{"compound": "Ca2SiB2O7", "space_group": "P-421m", "method": "ML-r2SCAN", "largest longitudinal g [mV m/N]": 12}